{"compound": "Bi3O6Ru", "space_group": "R-3", "method": "ML-DFT (r2SCAN)", "remark": "without LO-TO splitting", "top optical phonon [cm-1]": 598}